Surrogate-model predictions (not first-principles results)

Calculations on triclinic AlPTeS3 (P1) with ML-r2SCAN shifted to the HSE06 gap yield a direct absorption coefficient at 589 nm of 0.0 per μm.